Estimated by a model fitted to DFT

baddeleyite-type HfO2, Sc-on-Hf substitution and the Si_Hf substitutional defect side by side
functional: ML-predicted HSE06
remark: shallow levels aren't counted
E(+1/0) − E_VBM: 0.5 eV